Q: What does ML-r²SCAN+rVV10 with HSE06 band edges give for a film of tetragonal Hf2Si(101) on rhombohedral MoS2(0001) (remark: this method failed a lab check)?
A: The n-type Schottky barrier is 0.51 eV.

Q: What does ML-hybrid DFT (HSE06) give for the (10-11) facet of sodium hexahydroxogermanate (Na2Ge(OH)6) [R-3, #148] (from the bulk band edges)?
A: The valence band maximum below the vacuum level is 7.09 eV.

Q: What does ML-DFT (r2SCAN) give for RbAlSi3O8 [P-1]?
A: The ΔHf is -3.05 eV atom⁻¹.

Q: What does ML-r²SCAN+rVV10 give for the (023) surface of MgPtAl2 [Cmcm]?
A: The workfunction is 4.04 eV.

Q: What does ML-DFT (r2SCAN) give for a neutral Y vacancy in YVGa3Ge3 [P4mm] (Y-rich)?
A: The formation energy E_f is 3.19 eV.

Q: What does ML-r²SCAN+rVV10 give for Ca3CdBr4F4 [P4mm, #99]?
A: The hole effective mass mh* is 1.96 m_0.

Q: What does an ML model of a dielectric-dependent hybrid + SOC give for SrZr0.5Sn0.5O3/PbSnO3 on SrTiO3(001) (remark: this method failed a lab check)?
A: The conduction band offset Ec(PbSnO3) − Ec(SrZr0.5Sn0.5O3) is -2.58 eV.

Q: What does ML-DFT (r2SCAN) give for a CuGa2 contact to Si(100), with segregated Ir?
A: The specific interface energy γi is 0.42 J/m2.

Task: estimate the ML-r²SCAN+rVV10 with HSE06 band edges result for chalcopyrite ZnSnSb2(110)/hexagonal Na3P(0001).
Answer: valence band offset Ev(ZnSnSb2) − Ev(Na3P) 0.52 eV

Task: estimate the ML-HSE06 + SOC result for Al0.375Ga0.625P/GaAs0.25P0.75 on GaP(001) (remark: this method failed a lab check).
Answer: conduction band offset Ec(GaAs0.25P0.75) − Ec(Al0.375Ga0.625P) 0.22 eV

Task: estimate the ML-DFT (r2SCAN) result for the V(N)⁰ defect in SrSiN [P4/nmm, #129] (under nitrogen-rich conditions).
Answer: formation energy E_f 2.46 eV

Task: estimate the ML-DFT (r2SCAN) result for amorphous Zr80Ge20 (remark: a learned potential made the glass; the modulus is about 15% above a fully relaxed glass's).
Answer: elastic modulus 91 GPa

Q: What does ML-DFT (r2SCAN) give for a (102)-oriented Hg2SnSiAs4 surface [I-42m, #121]?
A: The ΔE_F* (r2SCAN) is -1.09 eV.

Task: estimate the ML-r²SCAN+rVV10 result for Fr2Hg2TeSeBr7 [C2/m].
Answer: predicted energy gap 1.11 eV

Task: estimate the ML-r²SCAN+U+rVV10 result for Zr2Cl5Br [Amm2, #38].
Answer: hole effective mass mh* 0.38 m_0

Task: estimate the ML-DFT (r2SCAN) result for a (10-10)-oriented Ge2Si4As surface [P-3m1, #164].
Answer: surface energy per unit area 1.21 J/m2

Task: estimate the ML-r²SCAN with HSE06's shift result for melt-quenched amorphous Si0.71Al0.16B0.13OxNy (N/(N+O) = 0.41) (remark: a learned potential made the glass; this method failed a lab check).
Answer: predicted Tauc gap 5.33 eV

Q: What does ML-DFT (r2SCAN) give for Cu9Mg4S3 [P63/mmc, #194]?
A: The shear modulus G is 37.7 GPa.

Task: estimate the ML-DFT (r2SCAN) result for silver metaborate (AgBO2) [I-42d, #122].
Answer: hole effective mass mh* 3.06 m_0

Task: estimate the ML-DFT (r2SCAN) result for a (10-11)-oriented Al2Si surface [P-62m, #189].
Answer: surface energy per unit area 0.77 J/m2

Task: estimate the ML-r²SCAN on a learned potential's paths result for vacancy-mediated boron self-diffusion in ThFeB4 [Pbam, #55] (path: the easiest).
Answer: diffusion energy barrier 1.90 eV

Q: What does ML-r²SCAN+rVV10 give for hexagonal Re(0001) deposited on trigonal BaMg2P2(0001) (remark: this method failed a lab check)?
A: The ideal work of separation is 1.94 J/m2.

Task: estimate the ML-DFT (r2SCAN) result for KP3 [I-4m2, #119] (for T = 300 K).
Answer: κL (isotopically pure) 0.60 W m-1 K-1

Task: estimate the ML-hybrid DFT (HSE06) result for La4Mn2Cu3O12 [Imma, #74].
Answer: predicted energy gap 1.30 eV